Estimates for ideal, clean interfaces

Formula	Functional	W_sep [J/m²]
Ru(101̄0)/NbRu(101) interface	ML-r2SCAN+rVV10	5.57
NiB(111)/Ag(110) interface	ML-r2SCAN+rVV10	2.18